Machine-learning estimates for possibly hypothetical materials (not calculations).

- Fe₇Zr₅O₁₈ (space group P1): ML-r2SCAN+U+rVV10 (remark: without LO-TO splitting) maximum zone-center phonon frequency (no LO-TO splitting) 696 cm⁻¹
- CsAsSe₂ (space group Pbca), S_As: ML-HSE (remark: further charges may be stable) (+/0) charge transition level above the VBM 0.6 eV
- B₂₂P₃SeS₃ (space group P3̄m1), interstitial Se diffusion, ion charge: 1, path: the easiest: ML-r2SCAN on a learned potential's paths migration energy 0.9 eV
- (001)-oriented Gd₂CuO₄ surface (space group I4/mmm): ML-r²SCAN surface energy γ 1.2 J/m^2
- Rh(111)–C(110) (diamond structure) interface: ML-r2SCAN+rVV10 with HSE06 band edges Ec − EF at the interface 4.2 eV
- non-crystalline Al₂O₃-ZrO₂-Nb₂O₅ (molar ratio 33.8:56.1:10.1): ML-r2SCAN with HSE06's shift (remark: a learned potential made the glass; this method failed a lab check) predicted optical band gap (Tauc) 4.5 eV
- Ba₃Al₃InSi₂O₁₃ (space group P2₁/c): ML-HSE predicted band gap 5.5 eV
- (001)-oriented LiRuBe surface (space group P4/nmm): ML-RPBE RPBE adsorption energy of COOH -1.1 eV
- Sr₉Ge₃O₂ (space group P3̄m1), Naᵢ: an ML model of the study of a defect (r2SCAN, against HSE06's band edges) (remark: further charges may be stable) defect formation energy (DFE) with EF at the center of the band gap, under defect-favoring growth conditions 1.8 eV
- RbTmO₂ (space group R3̄m), N_O: ML-r2SCAN with HSE06 band edges (remark: further charges may be stable; 4f levels left out) (+/0) charge transition level above the VBM 1.4 eV
- Li7SbWSeO12 (space group R3): ML-r²SCAN E_form -2.0 eV per atom
- Cr(110)–LaOCl(001) (matlockite type) interface: ML-r2SCAN+rVV10 with HSE06 band edges Ec − EF at the interface 1.4 eV